Machine-learning estimates, not calculations

the β-BaO2H2(001)/InSe(0001) (P6_3/mmc) interface was studied in estimated r2SCAN+rVV10, where its separation work equals 0.32 J/m2. Within estimated r2SCAN+rVV10, AgMg(110) on ReB2(10−10) (rhenium diboride structure) (remark: this method has passed no lab check, and failed one on pairs that react) is found to have an ideal work of separation (W_sep) of 3.04 J/m2. Within estimated r2SCAN+rVV10, the orthorhombic YGe3(010)/orthorhombic PdP2O6(210) interface (remark: this method failed a lab check: work of separation) is found to have a separation work of 3.29 J/m2. Within estimated r2SCAN+rVV10, the tetragonal CaMoO4(101)/cubic Si(100) interface is found to have a separation work of 0.89 J/m2.